Surrogate-model predictions

Calculations on hexagonal YB2(10-11) deposited on trigonal Sc2C(10-10) with ML-estimated r2SCAN+rVV10 yield a work of separation of 1.81 J/m². With ML-estimated r2SCAN+rVV10, we obtain for tetragonal AlInAs2(100) [zincblende (110)] deposited on rhombohedral RbLaS2(10-14) a work of separation of 0.66 J/m². Calculations on cubic ScAs(100) deposited on hexagonal Co(10-10) with ML-estimated r2SCAN+rVV10 yield a work of separation of 2.56 J/m². Calculations on Pnma PtSi(100) on R-3m SrCN2(01-12) with ML-estimated r2SCAN+rVV10 (remark: this method failed a lab check: work of separation) yield a work of separation of 0.91 J/m². With ML-estimated r2SCAN+rVV10, we obtain for P63/mmc Sm(0001) on P63/mmc V2AlC(0001) a work of separation of 3.48 J/m². With ML-estimated r2SCAN+rVV10, we obtain for Im-3m Cr(110) on Pm-3n W(100) a work of separation of 4.99 J/m². With ML-estimated r2SCAN+rVV10, we obtain for orthorhombic CdP2(110) deposited on scheelite-type SrZnF4(001) a work of separation of 0.64 J/m². Calculations on Ir(001) on B-terminated TiB2(0001) (aluminium diboride structure) with ML-estimated r2SCAN+rVV10 (remark: this method has passed no lab check, and failed one on pairs that react) yield a work of separation of 5.46 J/m². With ML-estimated r2SCAN+rVV10, we obtain for cubic CdSe(110) deposited on cubic Li2Se(110) a work of separation of 0.98 J/m². Calculations on Cmmm Nb5B6(010) on Cmcm TiSi2(001) with ML-estimated r2SCAN+rVV10 yield a work of separation of 4.04 J/m². Calculations on cubic NiMnSb(110) deposited on tetragonal Cu2ZnSiTe4(110) with ML-estimated r2SCAN+rVV10 (remark: this method failed a lab check: work of separation) yield a work of separation of 1.28 J/m². With ML-estimated r2SCAN+rVV10, we obtain for rhombohedral Zr3O(10-11) deposited on δ-TaNi3(010) a work of separation of 4.48 J/m².